Values estimated by a neural network.

We ran ML-r2SCAN meta-GGA on VSb2 on InAlP2 (001) and found that its interface energy per unit area is 0.75 J/m².